crystal; space group; system; method; defect formation energy [eV]
AgBeLi5Se4; Amm2, #38; neutral Se-site vacancy (V_Se), Se-rich conditions; ML-r2SCAN+rVV10; 3.14
yttrium trifluoride; Pnma, #62; neutral Y-site vacancy (V_Y), Y-rich conditions; ML-r2SCAN+rVV10; 16.49
S2Se4SiW2; P-3m1, #164; neutral Si-site vacancy (V_Si), Si-rich conditions; ML-r2SCAN+rVV10; 3.04
Al2Se7Y3; P3, #143; neutral Se-site vacancy (V_Se), Se-rich conditions; ML-r2SCAN+rVV10; 3.19
CMnO12PdZr2; R-3m, #166; neutral O-site vacancy (V_O), O-rich conditions; ML-hybrid DFT (HSE06); 0.76
Au7Nb20Ni7Sn7; I4/mmm, #139; neutral Sn-site vacancy (V_Sn), Sn-rich conditions; ML-DFT (r2SCAN); 3.02
MoNi3O6; R3, #146; neutral O-site vacancy (V_O), O-rich conditions; ML-DFT (r2SCAN); 3.94
Ca2TaN3; Cmce; neutral N vacancy, N-rich; ML-DFT (r2SCAN); 3.80
SrNi2Sc2; I4/mmm; neutral Ni vacancy, Ni-rich; ML-DFT (r2SCAN); 1.00
Al7IrO48Y24; P1, #1; neutral Al-site vacancy (V_Al), Al-rich conditions; ML-DFT (r2SCAN); 6.29
O5SiSrTi; P2_1/c, #14; neutral Ti-site vacancy (V_Ti), Ti-rich conditions; ML-DFT (r2SCAN); 15.02
NdAlN; Cmcm; neutral N vacancy, N-rich; ML-DFT (r2SCAN); 3.30
KFe(SeO3)2; R-3; neutral O vacancy, O-rich; ML-r2SCAN+U; 2.55
scandium orthotantalate; C2/m, #12; neutral O-site vacancy (V_O), O-rich conditions; ML-DFT (r2SCAN); 6.38
MgTaN2; I41/amd; neutral Mg vacancy, Mg-rich; ML-DFT (r2SCAN); 1.55
OsPtSi; F-43m, #216; neutral Pt-site vacancy (V_Pt), Pt-rich conditions; ML-DFT (r2SCAN); 2.07
BaGeO6Te; P312, #149; neutral Ba-site vacancy (V_Ba), Ba-rich conditions; ML-DFT (r2SCAN); 12.58
Ga5IrPd3Ru; R3; neutral Pd vacancy, Pd-rich; ML-DFT (r2SCAN); 0.95
Y4SnTe4; C2/m; neutral Te vacancy, Te-rich; ML-r2SCAN+rVV10; 3.81
gallium orthotantalate; C2/m, #12; neutral Ta-site vacancy (V_Ta), Ta-rich conditions; ML-DFT (r2SCAN); 15.50
Cu3HgNb2Se6; I-4m2, #119; neutral Cu-site vacancy (V_Cu), Cu-rich conditions; ML-r2SCAN+rVV10; 0.39
calcium hafnium oxide; I4/mcm, #140; neutral Ca-site vacancy (V_Ca), Ca-rich conditions; ML-DFT (r2SCAN); 9.20
C6Fe2Sc; Immm, #71; neutral Sc-site vacancy (V_Sc), Sc-rich conditions; ML-DFT (r2SCAN); 3.99
MgIn2; P63/mmc; neutral In vacancy, In-rich; ML-DFT (r2SCAN); 0.26